| Formula | Space group | Method | Static dielectric constant κ |
|---|---|---|---|
| monoclinic FeAu₃O₆ | C2/m, no. 12 | ML-r2SCAN+U and HSE06 | 11.0 |